Estimates for ideal, clean interfaces

With ML-r2SCAN+rVV10, we obtain for NbRh3 (110) on an AlAs (100) substrate (remark: this method failed a lab check: work of separation) a work of separation per unit area of 3.5 J/m².
With ML-r2SCAN+rVV10, we obtain for cubic La (100) on a hexagonal ZnS (10-10) substrate (remark: this method failed a lab check: work of separation) a work of separation per unit area of 2 J/m².
Calculations on Fm-3m Cu(110) on P-3m1 HfTe2(0001) with ML-r2SCAN+rVV10 yield a work of separation per unit area of 1.2 J/m².
With ML-r2SCAN+rVV10, we obtain for FeAs2 (001) on a CaPdF6 (01-12) substrate a work of separation per unit area of 2.5 J/m².